Formula, Symmetry, Case, Functional, Remark, Result
BeCN2, "P-3c1, #165", -, ML-r2SCAN meta-GGA, -, estimated E_gap 2.84 eV
NiAl2Ti4Te9, "P1, #1", -, ML-HSE06 hybrid DFT, -, estimated E_gap 0.62 eV
Ga4Rh6Pd, "P-6m2, #187", -, ML-r2SCAN meta-GGA, -, plasma energy 3.43 eV
C12H10Cl2N2S2, "Cc, #9", -, ML-HSE06 hybrid DFT, -, estimated E_gap 3.73 eV
Zn3AgSr2 (010), "Imm2, #44", -, ML-r2SCAN meta-GGA, -, surface energy σ 0.69 J/m^2
C26H10F8, "P-1, #2", -, ML-r2SCAN+rVV10, -, m_h 4.7 m₀
WSi2N4 monolayer/Ru (11-20) interface, -, -, ML-r2SCAN+rVV10, -, work of separation without relaxation 0.87 J/m^2
SnNi3Ge, "P-6m2, #187", -, ML-r2SCAN meta-GGA, -, bulk elastic modulus 156 GPa
NiCr18PrAsC3, "Fm-3m, #225", -, "ML-r2SCAN, from the Fermi surface", -, direction-averaged plasma frequency 1.12 eV
In0.3125Ga0.6875As0.75Sb0.25/AlSb0.25As0.75 interface on InP(110), -, -, ML-HSE06+SOC, this method failed a lab check, conduction-band edge of the second layer above that of the first layer 0.66 eV
Ti (10-10) on an AlNbO4 (001) substrate, -, -, ML-r2SCAN+rVV10, this method failed a lab check, work of separation W_sep 2.55 J/m^2
Ca3Li3K6Br13Cl2, "C2, #5", -, ML-HSE06 hybrid DFT, -, estimated E_gap 5.85 eV
RhNi2Sn4, R-3m, -, ML-r2SCAN meta-GGA, -, bulk elastic modulus 118 GPa
Ag3Cu3Na5GeO12, "P-1, #2", -, ML-r2SCANh, -, static dielectric constant ε_0 9.6
Ca9Y4Ge6Pd2, "R-3m, #166", -, ML-r2SCAN meta-GGA, -, bulk elastic modulus 49.2 GPa
AgCaP3O9, "P4/nbm, #125", -, ML-HSE06 hybrid DFT, -, estimated E_gap 5.12 eV
CdMgSe2, "P-4m2, #115", indium replacing cadmium, ML-DD-RSH-CAM, further charges may be stable, E(1+/0) - E_VBM 3.11 eV
MgRu4Os2Al2Si7, P-1, (001) surface, ML-r2SCAN meta-GGA, -, surface energy σ 1.95 J/m^2
"Fm-3m PbSe(110) on Pm-3m BaSnO3(100), fit 2", -, -, ML-r2SCAN+rVV10 with HSE06 band edges, -, valence-band edge of the film above that of the substrate 2.51 eV
"KAuO2 (011)/SrUO4 (01-12) interface, fit 2", -, -, ML-r2SCAN+rVV10 with HSE06 band edges, -, valence-band edge of the film above that of the substrate 0.65 eV
NbTi2O5, "Pca21, #29", -, ML-HSE06 hybrid DFT, -, estimated E_gap 1.02 eV
Pb2Ag4Al4Ac2S15, "P21, #4", -, ML-r2SCAN meta-GGA, -, bulk elastic modulus 45.8 GPa
crystalline Re3MoN4 on amorphous Al2O3, -, -, ML-r2SCAN meta-GGA, a learned potential made the glass, ideal work of separation with unrelaxed surfaces 1.32 J/m^2
Fm-3m Ba2MgWO6(110) on Cmcm NaAlF4(010), -, -, ML-r2SCAN+rVV10, this method failed a lab check, work of separation W_sep 0.56 J/m^2